Calculated results with some random noise added

* orthorhombic hafnium oxide in #29, Ti–O complex (Ti$_{\mathrm{Hf}}$–O$_{\mathrm{i}}$): approximate DFT-HSE06 transition level above valence band (+2/0) 0.58 eV
* 3C-silicon carbide in #216, B–vacancy complex (B$_{\mathrm{Si}}$–Va$_{\mathrm{Si}}$): approximate DFT-HSE06 (remark: B_Si–v_Si(+1) can rearrange into a lower defect; B_Si–v_Si(0) can rearrange into a lower defect; B_Si–v_Si can rearrange into a lower defect; at or just beyond a band edge in HSE06) transition level above valence band (+1/0) 0.34 eV
* corundum (alumina), Ga–vacancy complex (Ga$_{\mathrm{Al}}$–Va$_{\mathrm{Al}}$): approximate DFT-HSE06 (remark: Ga_Al–v_Al can rearrange into a lower defect; v_Al can rearrange into a lower defect) binding energy (positive if they attract) (Ga_Al(0) + v_Al(-2) → Ga_Al–v_Al(-2)) -0.33 eV
* monoclinic gallium oxide, S–vacancy complex (S$_{\mathrm{O}}$–Va$_{\mathrm{Ga}}$): approximate DFT-HSE06 (remark: S_O–v_Ga can rearrange into a lower defect; v_Ga can rearrange into a lower defect) binding energy (positive if they attract) (Fermi level at the conduction band's bottom) 0.65 eV
* HfZrO4 in Pc, N on O's site next to N on O's site, an ordered alloy: approximate DFT-HSE06 transition level below conduction band (+2/+1) 3.51 eV
* wurtzite aluminum nitride, Zr–N complex (Zr$_{\mathrm{Al}}$–N$_{\mathrm{i}}$): approximate DFT-HSE06 binding energy (positive if they attract) (Zr_Al(+1) + N_i(+1) → Zr_Al–N_i(+2)) -0.47 eV
* trigonal silica in #154, interstitial H diffusion, α-quartz, q = +1: approximate DFT-r2SCAN migration barrier (along [0 0 1]) 0.12 eV
* wurtzite gallium nitride in #186, Li–Mn complex (Li$_{\mathrm{Ga}}$–Mn$_{\mathrm{Ga}}$): approximate DFT-HSE06 transition level above valence band (-1/-2) 1.86 eV